Estimates, from a fitted model

For each compound: ML-estimated volume per atom [Å³/atom]; ML-estimated thermal conductivity [W/mK]; ML-estimated formation enthalpy [eV/atom]; ML-estimated modulus of compression [GPa]; ML-estimated melting point T_m [kelvin]
Ba2Ca0.9Zn0.1TeO6 is 14.6, 2.8, -2.69, 124, 2228
Ca0.4Eu0.6CuSb is 24, 2.6, -0.76, 49.5, 1366
AgSbPtSe2 is 22, 0.9, -0.36, 74, 1038
NdBi4O4 is 21, 10, -1.54, 65, 1159
KIn is 36, 1.3, -0.22, 17.2, 790
BaAl4O7 is 13.3, 3.6, -3.47, 110, 2190
SnH6C2SeOF2 is 12.3, 0.9, -0.74, 12.5, 411
RbHgPSe3 is 30, 0.49, -0.59, 17.3, 741
Fe2H2SeO5F2 is 11.4, 2.3, -1.51, 49.6, 812
La3Al0.95Si0.05 is 31, 7.0, -0.30, 39.1, 1164
KH4AuCl4O2 is 17.7, 1.0, -0.99, 13.3, 447
AgH6C6O4Br is 11.3, 1.3, -0.44, 15.5, 477
ZnHg0.75Cd0.25C4Se4N4 is 22, 1.6, 0.23, 12.6, 528
VSbNi is 16.6, 5.1, -0.26, 119, 1385
Sn6PH11AuCl3F2 (C2/m) is 17.0, 1.0, -0.45, 17.2, 438
Ti3C2 is 12.0, 28, -0.90, 192, 2770